Estimates, from a fitted model

For each compound: ML-estimated band gap [eV]; ML-estimated thermal conductivity [W/(m K)]
orthorhombic PtLi$_{2}$TeO$_{6}$ [Pnn2]: 2.66, 4.70
calcium zinc aluminum nitride (CaZn$_{2}$AlN$_{3}$): 2.67, 3.86
Tl3.96K0.04PdBr6: 1.57, 0.355
Gd$_{0.68}$Dy$_{0.32}$Bi$_{2}$ClO$_{4}$: 2.38, 1.70
Mg$_{2}$TbSbAs$_{4}$: 0.82, 4.25
Br6Pb3.6Cs0.4Se [Imm2]: 2.67, 0.308
cobalt zinc oxide (Co$_{0.29}$Zn$_{0.71}$O): 2.99, 6.6
In$_{3}$Zn$_{2}$Al$_{12}$Sb$_{3}$S$_{29}$: 2.62, 1.08